In₀.₁₈₇₅Al₀.₈₁₂₅As₀.₇₅P₀.₂₅/InₓAl₁₋ₓAs (x = 0.25), (001) orientation, at the in-plane lattice constant of GaAs₀.₃₇₅Sb₀.₆₂₅
functional: ML-HSE06 with spin–orbit coupling
remark: this method failed a lab check
band offset CBM(In₀.₂₅Al₀.₇₅As) − CBM(In₀.₁₈₇₅Al₀.₈₁₂₅As₀.₇₅P₀.₂₅): 0.16 eV

Sn7GeO16 (Immm), interstitial Mg
functional: an ML model of the study of a defect (r2SCAN, against HSE06's band edges)
remark: further charges may be stable
defect formation energy (DFE) with EF at the center of the band gap, under defect-favoring growth conditions: -0.64 eV

Mg2LuGa6 (Im-3m)
functional: ML-r²SCAN
bulk resistivity at room temperature: 17.9 uOhm cm

amorphous Si₀.₆₇Al₀.₂Zr₀.₁₃O₀.₉₉N₀.₆₁
functional: ML-r²SCAN
remark: a learned potential made the glass
static relative permittivity: 8.4

amorphous TiO₂-La₂O₃-Nb₂O₅ (molar ratio 81.7:11.2:7.1)
functional: ML-r²SCAN
remark: a learned potential made the glass
static relative permittivity: 29.4

InGa₇Sb₈ (No. 216), at 300 K
functional: ML-r2SCAN+rVV10
κL (isotopically pure): 21.8 W/m·K

CaSn₄Te₅ (No. 166), antisite Sn on the Te sublattice (SnTe)
functional: ML-HSE06
remark: further charges may be stable
trap level Et − Ev (+/0): 0.01 eV

LuBi₂Sb₇Se₁₅ (No. 26)
functional: ML-HSE06
estimated band gap Eg: 1.32 eV

LaInO₃/BaₓSr₁₋ₓZrO₃ (x = 0.5), (001) orientation, at the in-plane lattice constant of LaInO₃
functional: an ML model of a dielectric-dependent hybrid with spin–orbit coupling
remark: this method failed a lab check
band offset CBM(Ba₀.₅Sr₀.₅ZrO₃) − CBM(LaInO₃): 0.17 eV

(100)-oriented Ba₂YInS₅ surface (No. 36)
functional: ML-r2SCAN+rVV10
valence band maximum below the vacuum level: 5.11 eV

Ir₂HfGe (No. 225)
functional: ML-r²SCAN
B0: 216 GPa

Sc₅Zn₄Zr (No. 123)
functional: ML-r²SCAN
ħω_p: 3.41 eV